* TaN2H [R3m]: ML-hybrid DFT (HSE06) predicted E_g 2.8 eV
* ordered Sr0.5Ca0.5S [I41/amd], migration of the calcium vacancy, ion charge: 2, path: the easiest: ML-HSE06 on a learned potential's paths migration energy 1.8 eV
* GdSbSO2 [C2/m]: ML-hybrid DFT (HSE06) predicted E_g 2.6 eV
* Ba3Pt2Ag4(1 0 0) surface [C2/m]: ML-DFT (r2SCAN) E_vac − E_F 2.6 eV
* lanthanum orthotantalate [I41/a], tantalum antisite on the lanthanum site (Ta_La): ML-hybrid DFT (HSE06) (remark: further charges may be stable) (0/+) thermodynamic transition level above the valence band edge 5.0 eV
* bismuth selenide chloride(0 1 0) surface [Pnma]: ML-r2SCAN+rVV10 surface energy γ 0.3 J m⁻²
* K2CaI2Cl2 [I4/mmm]: ML-r2SCAN+U+rVV10 m_e* 0.4 m_0
* AlP–In0.625Al0.25Ga0.125As heterointerface grown on InP(001): ML-HSE06 + spin-orbit coupling (remark: this method failed a lab check) VBM of AlP relative to In0.625Al0.25Ga0.125As -0.5 eV
* Ta3Te [Pm-3n], Ta/Te site exchange, charge: 0: ML-DFT (r2SCAN) close anti-site pair energy 1.9 eV
* ZrSnO4 [Cmmm], (010) surface, from the bulk band edges: ML-DFT (r2SCAN) ionization potential 7.9 eV
* amorphous Mo74Zr17B9 oxide: ML-r2SCAN with HSE06's shift (remark: a learned potential made the glass; this method failed a lab check) predicted Tauc-plot optical bandgap 4.0 eV
* Y5LaRu6 [Cmmm]: ML-DFT (r2SCAN) bulk modulus B_0 115 GPa